cubic chromium [Im-3m], single manganese impurity atom by ML-r2SCAN meta-GGA => heat of solution with respect to the pure elemental solute 0.26 eV
rhombohedral germanium [R-3m], single molybdenum impurity atom by ML-r²SCAN+rVV10 => heat of solution with respect to the pure elemental solute 2.09 eV